# Estimates from a network trained on simulations for known or invented materials (not first-principles results)

We ran ML-DFT (r2SCAN) on Ta2C on InP(110) and found that its interfacial energy is 1.06 J m⁻². When O-terminated diamond(110) contacted by Rh<sub>2</sub>Si is calculated with ML-DFT (r2SCAN), the interfacial energy is 0.09 J m⁻². We ran ML-DFT (r2SCAN) on PdCu3 on CdTe(001) and found that its interfacial energy is 0.77 J m⁻². We ran ML-DFT (r2SCAN) on SiGe(001) contacted by MoIr<sub>3</sub> and found that its interfacial energy is 0.34 J m⁻².